Learned estimates of DFT results.

With ML-HSE06 + SOC, we obtain for the InP$_{0.625}$As$_{0.375}$/AlSb$_{0.75}$As$_{0.25}$ heterojunction, strained to InAs$_{0.5}$P$_{0.5}$ (001) (remark: this method failed a lab check) a CBM of AlAs$_{0.25}$Sb$_{0.75}$ relative to InAs$_{0.375}$P$_{0.625}$ of 0.9 eV.

Calculations on ZrScSi$_2$O$_7$ in C2 with ML-r2SCAN+U and HSE06 yield a static dielectric constant ε$_0$ of 11.

Calculations on Pd-doped Rh at 600 K with ML-r2SCAN yield a free energy of grain boundary segregation of -0.2 eV.

Calculations on amorphous Si$_{0.13}$Sb$_{0.24}$Se$_{0.63}$ with ML-r2SCAN with HSE06's shift (remark: a learned potential made the glass; this method failed a lab check) yield a predicted E$_{Tauc}$ of 1.7 eV.